Surrogate-model predictions

Task: estimate the ML-predicted r²SCAN+rVV10 result for R-3m Bi4Se3(0001) on C2/m NbSb2(20-1).
Answer: work of separation 0.54 J/m^2

Task: estimate the ML-predicted r²SCAN+rVV10 result for orthorhombic Cu₃AsS₄ (010) on trigonal MgCl₂ (0001).
Answer: work of separation 0.2 J/m^2

Task: estimate the ML-predicted r²SCAN+rVV10 result for P63/mmc Na3P(0001) on Ibam SiSe2(010).
Answer: work of separation 0.28 J/m^2

Task: estimate the ML-predicted r²SCAN+rVV10 result for CoAl (110) on a Sc₂Si₂O₇ (110) (thortveitite structure) substrate (remark: this method failed a lab check: a work of adhesion's change between two substrates).
Answer: work of separation 0.81 J/m^2

Q: What does ML-predicted r²SCAN+rVV10 give for V (110) on a VC (001) (rock salt structure) substrate (remark: this method has passed no lab check, and failed one on pairs that react)?
A: The work of separation is 4.83 J/m^2.

Task: estimate the ML-predicted r²SCAN+rVV10 result for hexagonal Zr (101̄1) on hexagonal Ru (0001).
Answer: work of separation 4.95 J/m^2

Task: estimate the ML-predicted r²SCAN+rVV10 result for Fm-3m Rh(110) on Cmcm La3TaO7(100) (remark: this method failed a lab check: work of separation).
Answer: work of separation 1.35 J/m^2

Task: estimate the ML-predicted r²SCAN+rVV10 result for orthorhombic BaI₂ (001) on tetragonal MgF₂ (101).
Answer: work of separation 0.46 J/m^2